Properties predicted by machine learning (not calculations).

ML-r2SCAN+rVV10 run on Ti(0001)–α-silicon nitride-structured Si3N4(10−10) interface (remark: this method failed a lab check) finished: interface separation energy = 4.19 J m-2
ML-r2SCAN+rVV10 run on Ba(110)–LiAlO2(100) interface (remark: this method failed a lab check) finished: interface separation energy = 0.47 J m-2
ML-r2SCAN+rVV10 run on Li(110) on MoSi2(001) (molybdenum disilicide structure) (remark: this method failed a lab check) finished: interface separation energy = 2.32 J m-2
ML-r2SCAN+rVV10 run on K(110)–MgGa2O4(001) interface (remark: this method failed a lab check) finished: interface separation energy = 0.50 J m-2
ML-r2SCAN+rVV10 run on Ni(111) on LaInO3(010) (orthorhombic perovskite structure) (remark: this method failed a lab check) finished: interface separation energy = 2.31 J m-2
ML-r2SCAN+rVV10 run on Co(0001)–B-terminated HfB2(0001) interface (remark: this method failed a lab check) finished: interface separation energy = 5.01 J m-2
ML-r2SCAN+rVV10 run on Pb(111)–ThO2(111) interface (remark: this method failed a lab check) finished: interface separation energy = 0.46 J m-2
ML-r2SCAN+rVV10 run on CuAu(101) on PbF2(110) (fluorite structure) (remark: this method failed a lab check) finished: interface separation energy = 0.52 J m-2
ML-r2SCAN+rVV10 run on Al3Sc(111)–MgO(001) interface (remark: this method failed a lab check) finished: interface separation energy = 0.63 J m-2
ML-r2SCAN+rVV10 run on Ir(001)–ReB2(10−10) interface (remark: this method failed a lab check) finished: interface separation energy = 5.77 J m-2
ML-r2SCAN+rVV10 run on Pt(001)–rock salt-structured TaN(110) interface (remark: this method failed a lab check) finished: interface separation energy = 4.87 J m-2
ML-r2SCAN+rVV10 run on K(110)–Si-terminated Mo5Si3(110) interface (remark: this method failed a lab check) finished: interface separation energy = 1.10 J m-2
ML-r2SCAN+rVV10 run on Rh(001)–Mo-terminated Mo3Si(001) interface (remark: this method failed a lab check) finished: interface separation energy = 5.07 J m-2
ML-r2SCAN+rVV10 run on Ru(0001)–MoC(10−10) interface (remark: this method failed a lab check) finished: interface separation energy = 5.49 J m-2
ML-r2SCAN+rVV10 run on Cd(0001)–GaPO4(01−12) interface (remark: this method failed a lab check) finished: interface separation energy = 0.52 J m-2
ML-r2SCAN+rVV10 run on Cd(0001)–CaMoO4(001) interface (remark: this method failed a lab check) finished: interface separation energy = 0.37 J m-2
ML-r2SCAN+rVV10 run on Co(0001)–TiSi(110) interface (remark: this method failed a lab check) finished: interface separation energy = 3.54 J m-2
ML-r2SCAN+rVV10 run on Ca(001)–SrO(110) interface (remark: this method failed a lab check) finished: interface separation energy = 1.33 J m-2
ML-r2SCAN+rVV10 run on AgMg(110)–CaMoO4(001) interface (remark: this method failed a lab check) finished: interface separation energy = 0.76 J m-2
ML-r2SCAN+rVV10 run on Fe(110)–N-terminated Ta2N(0001) interface (remark: this method failed a lab check) finished: interface separation energy = 3.42 J m-2
ML-r2SCAN+rVV10 run on Pd(111)–TaN-terminated ε-TaN-structured TaN(11−21) interface (remark: this method failed a lab check) finished: interface separation energy = 3.58 J m-2
ML-r2SCAN+rVV10 run on Ba(110)–V2C(110) interface (remark: this method failed a lab check) finished: interface separation energy = 1.95 J m-2
ML-r2SCAN+rVV10 run on Cu3Au(111)–KBr(001) interface (remark: this method failed a lab check) finished: interface separation energy = 0.42 J m-2
ML-r2SCAN+rVV10 run on Pb(111)–MgTiO3(10−14) interface (remark: this method failed a lab check) finished: interface separation energy = 0.43 J m-2
ML-r2SCAN+rVV10 run on Co(0001)–MoSi2(110) interface (remark: this method failed a lab check) finished: interface separation energy = 4.26 J m-2
ML-r2SCAN+rVV10 run on Rh(001) on TiSi(001) (FeB structure) (remark: this method failed a lab check) finished: interface separation energy = 5.11 J m-2
ML-r2SCAN+rVV10 run on Cd(0001)–HfSiO4(100) interface (remark: this method failed a lab check) finished: interface separation energy = 0.50 J m-2
ML-r2SCAN+rVV10 run on Mo(110)–Sb2O3(100) interface (remark: this method failed a lab check) finished: interface separation energy = 1.00 J m-2
ML-r2SCAN+rVV10 run on Ir(111)–Ta-terminated Ta2B(001) interface (remark: this method failed a lab check) finished: interface separation energy = 6.30 J m-2
ML-r2SCAN+rVV10 run on Ba(110) on TaC(110) (rock salt structure) (remark: this method failed a lab check) finished: interface separation energy = 2.64 J m-2
ML-r2SCAN+rVV10 run on Ni(001)–Mo2B(101) interface (remark: this method failed a lab check) finished: interface separation energy = 4.93 J m-2
ML-r2SCAN+rVV10 run on TiN(001) on VSi-ended V3Si(001) (A15 structure) (remark: this method failed a lab check) finished: interface separation energy = 2.71 J m-2